Surrogate-model predictions for real and hypothetical materials (not simulated directly)

Crystal, Symmetry, Case, Functional, Electron affinity [eV]
Mg2Mn3O8, C2/m, "(100) surface, from the bulk band edges", ML-r2SCAN+U, 3.6